Surrogate-model predictions

ML-predicted r²SCAN+rVV10 predicts that 3C-Ag(110) with a hexagonal TiSe(10-10) overlayer has an interface separation energy of 1 J m-2. ML-predicted r²SCAN+rVV10 gives Ca(111) on Ca-ended CaZrO3(010) (orthorhombic perovskite structure) (remark: this method failed a lab check: a work of adhesion's change between two substrates) a work of interfacial separation per unit area of 1 J m-2. ML-predicted r²SCAN+rVV10 predicts that orthorhombic Pb3O4(100) with a cubic Ge(111) overlayer has an interface separation energy of 1.5 J m-2. ML-predicted r²SCAN+rVV10 gives Pm-3n Nb3Sn(110) on R-3 Mo3Te4(10-11) an interface separation energy of 2.3 J m-2.